Ag1 P2 Sc1 Se6 [P-31c], Pt at an interstitial site, at the allowed chemical potentials that minimize its formation energy by ML-r2SCAN+rVV10 with HSE06 band edges (remark: further charges may be stable) -> energy of defect formation with the Fermi level at the gap centre 1.89 eV
ErPO4 [I41/amd], Zr on Er's site, in the growth that favours it most by ML-r2SCAN with HSE06 band edges (remark: further charges may be stable) -> energy of defect formation with the Fermi level at the gap centre 0.28 eV
HfSnS3 [Pnma], Sc on Hf's site, in the growth that favours it most by ML-r2SCAN+rVV10 with HSE06 band edges (remark: further charges may be stable) -> energy of defect formation with the Fermi level at the gap centre 0.19 eV
Ba1 O2 Se2 Sr1 Zn2 [P3m1], La substituting for Ba, at the allowed chemical potentials that minimize its formation energy by ML-r2SCAN with HSE06 band edges (remark: further charges may be stable) -> energy of defect formation with the Fermi level at the gap centre -0.70 eV